Rough figures, taken from calculations and perturbed at random.

The value we adopt for the approximate r2SCAN Qd of the Pd–vacancy pair moving on the Ti sublattice in Ti (No. 194, hcp) is 3.47 eV.
The value we adopt for the approximate r2SCAN Qd of the Al–vacancy pair moving on the Pt sublattice in Pt is 1.37 eV.
The Qd that approximate r2SCAN assigns to the In–vacancy pair moving on the Pt sublattice in Pt is about 2.15 eV.
Approximate r2SCAN Qd for the Mg–vacancy pair moving on the Nb sublattice in Nb: 3.1 eV.
Within the approximate r2SCAN approximation, the Qd for the Al–vacancy pair moving on the W sublattice in W takes the value 5.12 eV.
